{"formula": "a-ZnMgBiOx (Zn:Mg:Bi = 65:23:12)", "xc": "ML-r2SCAN", "remark": "a learned potential made the glass", "static dielectric constant": 14}